Surrogate-model predictions

P-1 Te3SeO8(001) on Immm LiC(101); surrogate r2SCAN+rVV10; work of separation W_sep 0.4 J m-2
TaN (100) [Fm-3m] on TaSe3 (10-2) [P21/m]; surrogate r2SCAN+rVV10; work of separation W_sep 1.42 J m-2
Hf (0001) bonded to β-YF3-structured YF3 (001); surrogate r2SCAN+rVV10 (remark: this method failed a lab check: a work of adhesion's change between two substrates); work of separation W_sep 1.35 J m-2
Rh (111) [Fm-3m] on PtAl (111) [P213]; surrogate r2SCAN+rVV10; work of separation W_sep 4.16 J m-2
Sr (001) bonded to Sn-terminated 211 MAX-structured Zr2SnC (0001); surrogate r2SCAN+rVV10 (remark: this method has passed no lab check, and failed one on pairs that react); work of separation W_sep 2.04 J m-2
Ca (001) bonded to ζ-Fe2N-structured Mo2C (111); surrogate r2SCAN+rVV10 (remark: this method has passed no lab check, and failed one on pairs that react); work of separation W_sep 2.25 J m-2
TiW (111) [Fd-3m] [bcc (111)] on ZnS (0001)B [P63mc]; surrogate r2SCAN+rVV10 (remark: this method failed a lab check: work of separation); work of separation W_sep 2.94 J m-2
Pm-3n Nb3Sn(100) on Pm-3m NiAl(110); surrogate r2SCAN+rVV10; work of separation W_sep 3.06 J m-2
PtIn2 (110) [Fm-3m] on BaAg2 (112) [Imma]; surrogate r2SCAN+rVV10; work of separation W_sep 1.6 J m-2
ScGe (010) [Cmcm] on TlI (111) [Cmcm]; surrogate r2SCAN+rVV10 (remark: this method failed a lab check: work of separation); work of separation W_sep 0.58 J m-2
La4Ti3O12 (01-12) [R-3] on PdF4 (010) [Fdd2]; surrogate r2SCAN+rVV10; work of separation W_sep 1.79 J m-2
Fd-3m C(100) on C2/c SrAl4O7(001); surrogate r2SCAN+rVV10; work of separation W_sep 2.46 J m-2
Mg3NF3 (100) [Pm-3m] on GaAs (100) [F-43m]; surrogate r2SCAN+rVV10; work of separation W_sep 1.08 J m-2
TbPO4 (110) [I41/amd] on InF3 (01-12) [R-3c]; surrogate r2SCAN+rVV10; work of separation W_sep 1.16 J m-2
Fm-3m Al(100) on Pm-3m CoGa(110); surrogate r2SCAN+rVV10; work of separation W_sep 3.05 J m-2
Cs2O (10-14) [R-3m] on GaAs (100) [F-43m]; surrogate r2SCAN+rVV10; work of separation W_sep 1.11 J m-2
MoB (001) [I41/amd] on BP (110) [F-43m]; surrogate r2SCAN+rVV10 (remark: this method failed a lab check: work of separation); work of separation W_sep 2.5 J m-2
Al (111) [Fm-3m] on RuGa2 (001) [Fddd]; surrogate r2SCAN+rVV10 (remark: this method failed a lab check: work of separation); work of separation W_sep 3.11 J m-2
NdRhO3 (100) [Pnma] on AgAuF4 (110) [I4/mcm]; surrogate r2SCAN+rVV10; work of separation W_sep 1.35 J m-2
NaF (100) [Fm-3m] on NdPdBi (100) [F-43m]; surrogate r2SCAN+rVV10; work of separation W_sep 0.46 J m-2
Pbcn Mo2C(010) on I4/mcm Ir3Si(101); surrogate r2SCAN+rVV10; work of separation W_sep 4.97 J m-2
Ti (10-11) [P63/mmc] on CoSn (0001) [P6/mmm]; surrogate r2SCAN+rVV10; work of separation W_sep 4.74 J m-2
AgMg(110) on Mo2N(001) (anti-anatase structure); surrogate r2SCAN+rVV10 (remark: this method has passed no lab check, and failed one on pairs that react); work of separation W_sep 2.23 J m-2
YbPd (110) [Pm-3m] on Lu2O3 (110) [Ia-3]; surrogate r2SCAN+rVV10 (remark: this method failed a lab check: work of separation); work of separation W_sep 1.53 J m-2